Estimated by a model fitted to DFT

{"formula": "zinc-blende ZnTe", "case": "Ru hopping between interstitial positions, q = +2", "xc": "ML-estimated DFT-r2SCAN", "migration barrier [eV]": 1.03}
{"formula": "diamond cubic Si", "sg": "Fd-3m", "case": "Ag–Ga complex (Ag_Si–Ga_Si)", "xc": "ML-DFT-HSE06", "remark": "shallow levels aren't counted", "(+/0) thermodynamic transition level above the valence band edge [eV]": 0.12}
{"formula": "4H-SiC", "case": "Cl–F complex (Cl_C–F_C)", "xc": "ML-DFT-HSE06", "remark": "shallow levels aren't counted", "(2+/+) thermodynamic transition level below the conduction band edge [eV]": 0.94}
{"formula": "rutile SnO2", "case": "Al–Sc complex (Al_Sn–Sc_Sn)", "xc": "ML-predicted DFT-HSE06", "E_b (energy cost of separating the pair) for neutral defects [eV]": 0.79}
{"formula": "cuprite Cu2O", "case": "Ge hopping between interstitial positions, q = 0", "xc": "ML-predicted DFT-HSE06", "migration barrier [eV]": 0.59}
{"formula": "B1 MgO", "case": "P–Y complex (P_Mg–Y_Mg)", "xc": "ML-DFT-HSE06", "E_b (energy cost of separating the pair) for P_Mg^- + Y_Mg^+ → (P_Mg–Y_Mg)^0 [eV]": 1.03}
{"formula": "bixbyite In2O3", "sg": "Ia-3", "case": "P on In's site next to interstitial Fe", "xc": "estimated DFT-HSE06", "remark": "shallow levels aren't counted", "(4+/3+) thermodynamic transition level above the valence band edge [eV]": 1.44}
{"formula": "ordered Hf0.5Zr0.5O2", "sg": "Pc", "case": "Lu–vacancy complex (Lu_Zr–V_Zr), ordered arrangement of the alloy atoms", "xc": "ML-DFT-HSE06", "E_b (energy cost of separating the pair) for Lu_Zr^+ + V_Zr^0 → (Lu_Zr–V_Zr)^+ [eV]": 1.1}